Neural-network predictions for real and hypothetical materials.

We ran ML-r²SCAN+U shifted to the HSE06 gap on KMnCrF₆ (potassium manganese chromium fluoride) (space group P3̄1c) and found that its RI at 589 nm is 1.45.
When Sr₄Ta₂O₉ (strontium tantalum oxide) (space group C2/c) is calculated with ML-r²SCAN shifted to the HSE06 gap, the RI at 589 nm is 1.95.
When RbPaOS2 (space group P21/m) is calculated with ML-r²SCAN+rVV10 shifted to the HSE06 gap, the RI at 589 nm is 2.19.
When CsYZrSe4 (space group Imma) is calculated with ML-r²SCAN+rVV10 shifted to the HSE06 gap, the RI at 589 nm is 2.81.
When Mg₉NiO₁₀ (magnesium nickel oxide) (space group C2/m) is calculated with ML-r²SCAN shifted to the HSE06 gap, the RI at 589 nm is 1.73.
When MoNiO3 (space group R-3c) is calculated with ML-r²SCAN+U shifted to the HSE06 gap, the RI at 589 nm is 2.91.
When Mg₄MnSTe₄ (space group C2) is calculated with ML-r²SCAN+rVV10 shifted to the HSE06 gap, the RI at 589 nm is 2.41.
We ran ML-r²SCAN+rVV10 shifted to the HSE06 gap on Cs2NaSn2Br7 (space group I4/mmm) and found that its RI at 589 nm is 2.46.
When BiBrMgO₂ (space group P2₁/m) is calculated with ML-r²SCAN+rVV10 shifted to the HSE06 gap, the RI at 589 nm is 2.10.
When Rb2O (space group R-3m) is calculated with ML-r²SCAN+rVV10 shifted to the HSE06 gap, the RI at 589 nm is 1.89.
When C₁₂H₈MnN₄ (space group C2/c) is calculated with ML-r²SCAN+rVV10 shifted to the HSE06 gap, the RI at 589 nm is 1.80.
We ran ML-r²SCAN shifted to the HSE06 gap on As₂GeS₇ (space group P1̄) and found that its RI at 589 nm is 2.52.